Estimated by a model fitted to DFT

formula & space group & case & functional & result \\
\hline
monoclinic HfO2 & P21/c & Be on Hf's site next to N on O's site & ML-estimated DFT-HSE06 & pair binding energy (Be$_{\mathrm{Hf}}^{0}$ + N$_{\mathrm{O}}^{2+}$ -> (Be$_{\mathrm{Hf}}$-N$_{\mathrm{O}}$)$^{2+}$, > 0 is attractive) 4.38 eV \\
4H-SiC & P63mc & B on Si's site next to Bi on C's site & ML-estimated DFT-HSE06 & pair binding energy (B$_{\mathrm{Si}}^{0}$ + Bi$_{\mathrm{C}}^{1+}$ -> (B$_{\mathrm{Si}}$-Bi$_{\mathrm{C}}$)$^{1+}$, > 0 is attractive) 2.54 eV \\